Surrogate-model predictions

compound, space group, system, method, remark, result
tetragonal SrTiO3, -, Nb replacing a Sr atom paired with Zr at a Sr site, ML-HSE06, shallow levels aren't counted, thermodynamic +4/+3 level above the valence band 2.68 eV
zinc-blende InP, F-43m, carbon on the phosphorus site paired with a Na_In substitution, ML-estimated HSE06, -, binding energy (positive if they attract) (between neutral defects) 0.78 eV
wurtzite ZnO, -, substitutional silicon on the zinc sublattice next to a manganese interstitial, surrogate HSE06, -, pair binding energy for a Fermi level at the conduction band's bottom 0.38 eV
m-ZrO2, -, Ba on Zr's site next to N on O's site, ML-HSE06, -, binding energy (positive if they attract) (Ba_Zr(-2) + N_O(+2) → Ba_Zr–N_O(0)) 1.82 eV